Pt2RhGa (Fmmm) by ML-r2SCAN -> reflectivity at the dip 58 %
palladium nickel silicide (PdNi₃Si₈) (Pm3̄m) by ML-r2SCAN -> reflectivity at the dip 38 %
intermetallic Ca₅Re₄Fe (Pccm) by ML-r2SCAN -> reflectivity at the dip 44 %
intermetallic Sc₆Zr₂Ag (P6̄2m) by ML-r2SCAN -> reflectivity at the dip 50 %
scandium platinum silicide (Sc₄Pt₇Si₂) (Pbam) by ML-r2SCAN -> reflectivity at the dip 46 %
intermetallic Zr₄PtZn (P4/mmm) by ML-r2SCAN -> reflectivity at the dip 54 %
Sr₃CaZn₄Ge₈Pd₄ (I4̄m2) by ML-r2SCAN -> reflectivity at the dip 41 %
intermetallic LaCoNbIr₂ (I4̄m2) by ML-r2SCAN -> reflectivity at the dip 49 %
calcium thorium bismuth arsenide (Ca₃Th₂Bi₁₀As₁₅) (R32) by ML-r2SCAN -> reflectivity at the dip 53 %
LiNi₈Si₈Te₈ (R3̄m) by ML-r2SCAN -> reflectivity at the dip 46 %
ZnRhAl2 (Fm-3m) by ML-r2SCAN -> reflectivity at the dip 41 %
intermetallic Ag₅Zn₂Sn (Immm) by ML-r2SCAN -> reflectivity at the dip 69 %